1. MgTe2(110) on Ga2Se3(010): ML-r²SCAN+rVV10 with HSE06 band edges ΔEv (MgTe2 relative to Ga2Se3) 0.33 eV
2. a-HfO2 covered by largely disordered Ti3Sc: ML-r2SCAN meta-GGA (remark: a learned potential made the glass; this method failed a lab check) EWF 3.51 eV
3. MoC(10-10) on a Si(110) substrate: ML-r²SCAN+rVV10 with HSE06 band edges (remark: this method failed a lab check) electron barrier height 0.33 eV
4. tetragonal YIr2Ge2 (I4/mmm), (101) surface plane: ML-r2SCAN meta-GGA WF 4.03 eV
5. orthorhombic Mn7Fe8CoSi8 (Pnma), Fe diffusing interstitially, path: the easiest: ML-r²SCAN on a learned potential's paths migration barrier 0.79 eV
6. monoclinic PrAs3O9 (P21/m), antisite As on the Pr sublattice: ML-HSE06 hybrid DFT (remark: further charges may be stable; 4f levels left out) (−1/0) thermodynamic transition level above the valence band edge 3.84 eV
7. Ta6Fe4Ir5PdRu2 (Pm-3): ML-r2SCAN meta-GGA estimated energy band gap 0.00 eV
8. hexagonal La2In2TeO9 (P63/m): ML-HSE06 hybrid DFT clamped-ion dielectric permittivity ε(∞) 3.79
9. bilayer MnAc2Te4: ML-r²SCAN+rVV10 (remark: this method failed a lab check) interfacial work of separation 0.297 J/m²
10. cubic Ir2TaGa (Fm-3m), (111) surface plane: ML-r2SCAN meta-GGA WF 5.02 eV
11. Bi4Si3O12(110) on InN(11-20): ML-r²SCAN+rVV10 with HSE06 band edges ΔEv (Bi4Si3O12 relative to InN) -1.12 eV
12. strontium vanadate fluorapatite (Sr5V3O12F), substitutional La on the Sr site, at the allowed chemical potentials that minimize its formation energy: ML-r²SCAN with HSE06 band edges (remark: further charges may be stable) defect formation energy E^f for a mid-gap Fermi level -1.21 eV
13. Pd(100) on top of Ru5Si3(010): ML-r²SCAN+rVV10 (remark: this method failed a lab check) separation work 4.44 J/m²
14. rhombohedral Y3ScO6 (R-3), O vacancy (V(O)) diffusion, ion charge: -2, path: the easiest: ML-HSE06 on a learned potential's paths migration barrier 0.90 eV
15. Al alloyed with B (T = 550 K): ML-r2SCAN meta-GGA GB segregation free energy -0.82 eV
16. Fm-3m TiN(100) on Pnma LaAsTe(001): ML-r²SCAN+rVV10 (remark: this method failed a lab check) separation work 0.85 J/m²